- trigonal OPYZn (P3c1), Fe_Y center: ML-r2SCAN with HSE06 band edges (remark: further charges may be stable) donor level (1+/0) above Ev 0.01 eV
- Zr(TeO3)2 (P21/c), interstitial O: ML-hybrid DFT (HSE06) (remark: further charges may be stable) donor level (1+/0) above Ev 1.22 eV
- monoclinic K3NpO4 (P2/c), N_O center: ML-DD-RSH-CAM (remark: further charges may be stable) donor level (1+/0) above Ev 1.81 eV
- Y3ONS2 (C2/m), Zr on Y's site: ML-r2SCAN with HSE06 band edges (remark: further charges may be stable) donor level (1+/0) above Ev 3.08 eV
- monoclinic Ba2LiN4Re (P21/m), Mg_Li center: ML-r2SCAN with HSE06 band edges (remark: further charges may be stable) donor level (1+/0) above Ev 2.77 eV
- Sc2Se3 (C2/m), Pd on Se's site: ML-r2SCAN with HSE06 band edges (remark: further charges may be stable) donor level (1+/0) above Ev 0.64 eV
- orthorhombic AgAlAs2Na2 (Ibam), Va_Al center: ML-r2SCAN with HSE06 band edges (remark: further charges may be stable) donor level (1+/0) above Ev 0.27 eV
- tetragonal LuO4V (I41/a), Cr_Lu center: ML-r2SCAN with HSE06 band edges (remark: further charges may be stable) donor level (1+/0) above Ev 1.01 eV
- orthorhombic AgGaS4Zn2 (Pmn21), Si_Ga center: ML-hybrid DFT (HSE06) (remark: further charges may be stable) donor level (1+/0) above Ev 2.78 eV
- rhombohedral BeHgSe2 (R3m), Se_Be center: ML-r2SCAN with HSE06 band edges (remark: further charges may be stable) donor level (1+/0) above Ev 0.36 eV
- trigonal GeO12PbZr4 (P321), Va_O center: ML-hybrid DFT (HSE06) (remark: further charges may be stable) donor level (1+/0) above Ev 2.37 eV
- tetragonal In2P4TeZn (I-42m), Sb_Te center: ML-r2SCAN with HSE06 band edges (remark: further charges may be stable) donor level (1+/0) above Ev 0.07 eV